Machine-learning estimates for possibly hypothetical materials (not first-principles results):

* ZrAl (110) surface in Im-3m: an ML model of the study of adsorption in HSE06+D4 (starting from r²SCAN's structures) E_ads(Cl) from HSE06+D4 -2.32 eV
* HgZnI2 (116) surface in I-4m2: ML-DFT (r2SCAN) IP 5.99 eV